Values estimated by a neural network for materials that may not exist (not simulated directly):

| Compound | Space group | Theory | Result |
|---|---|---|---|
| BaSrYBiO6 | P222 | ML-r²SCAN shifted to the HSE06 gap | optical absorption coefficient for vertical transitions at a wavelength of 589 nm 0.0 per μm |
| Zr$_2$NiV$_6$ | P$\bar{3}$m1 | ML-DFT (r2SCAN) | lowest plasmon excitation energy 12.9 eV |
| Pt$_4$Co$_3$Nb | I4/mmm | ML-DFT (r2SCAN) | single-crystal elastic constant C12 186 GPa |
| In4SeS3 | P63/mmc | ML-r²SCAN+rVV10 shifted to the HSE06 gap | n(589 nm) 2.86 |